Please note that all values here are machine-learned estimates of the indicated method's results, not actual calculations or measurements. Some random noise has been added.

Property: interfacial segregation energy (energy at the preferred interface site, taking the semiconductor interior as zero); system: a single Sn atom replacing Ge in the interfacial region of V3Ir/Ge(001) (remark: an idealized interface); ML-predicted r2SCAN value: -0.30 eV.
Note that the ML-predicted r2SCAN best-site segregation energy for one Zr atom in an interstitial position at the buried interface of Rh-covered Si(111) (remark: an idealized interface) is about -3.58 eV.
When the Li_i defect where Mo2B (relaxed from COD 1511240) meets Si(001) (remark: an idealized interface) is treated with ML-predicted r2SCAN, the segregation energy per dopant atom is -0.47 eV.
The solute segregation energy (energy with the dopant at its preferred interface site less that with it in the semiconductor) for the CaAl2/Si(111) heterointerface hosting interstitial Nb (remark: an idealized interface), according to ML-predicted r2SCAN, is -1.47 eV.
The ML-predicted r2SCAN value of the interface segregation energy (lowest-energy interface site minus semiconductor bulk site) for an extra Zr atom between lattice sites in the interfacial region of YS (relaxed from COD 1539528)/Si(111) (remark: an idealized interface) is about -2.35 eV.
Question: For an extra Pt atom between lattice sites in the interfacial region of Y3Ge5 (AlB2 type with ordered vacancies)/Si(111) (remark: an idealized interface), what is the interfacial segregation energy (energy at the preferred interface site, taking the semiconductor interior as zero) in ML-predicted r2SCAN? Answer: about -1.8 eV.
Estimated bulk-to-interface segregation energy for Bi substituting for Si at the junction of Mg (hcp) and Si(110) (remark: an idealized interface) (ML-predicted r2SCAN): -1.2 eV.
Within ML-predicted r2SCAN, the dopant segregation energy (best interface site relative to the semiconductor interior, negative if the interface is preferred) for an interface between WSi2 and Ge(110) containing substitutional S (remark: an idealized interface) comes to -2.8 eV.
Next is interstitial Pt placed at the NiSi-on-Ge(110) interface (remark: an idealized interface), where ML-predicted r2SCAN puts the segregation energy (energy change on moving the dopant from inside the semiconductor to its most stable interface site) at about -1.9 eV.
In the ML-predicted r2SCAN description of the B-on-Ge substitution where ErSi meets Ge(110) (remark: an idealized interface), the energy of segregation (dopant at the optimal interface site minus dopant in the semiconductor) is about -0.57 eV.
Question: For Na at an interstitial site at the interface between amorphous Al2Hf2O7 and Si(001) (remark: an idealized interface; a learned potential made the glass), what is the dopant segregation energy (best interface site relative to the semiconductor interior, negative if the interface is preferred) in ML-predicted r2SCAN? Answer: -3.70 eV.
Modelling the ErZn12/SiGe(110) heterointerface hosting substitutional N on the Si site (remark: an idealized interface) with ML-predicted r2SCAN, one finds that the dopant segregation energy (best interface site relative to the semiconductor interior, negative if the interface is preferred) is -2.3 eV.
For reference, the ML-predicted r2SCAN solute segregation energy (energy with the dopant at its preferred interface site less that with it in the semiconductor) for a substitutional Ge atom at the buried interface of Ni2Ge-covered Si(110) (remark: an idealized interface) is -0.09 eV.
